Machine-learning estimates, not calculations

At the estimated HSE06 level, an Y–Li defect pair (Y_Hf–Li_Hf) in m-hafnium dioxide shows a binding energy of the complex (neutral pair from neutral constituents, positive if bound) of 1.2 eV.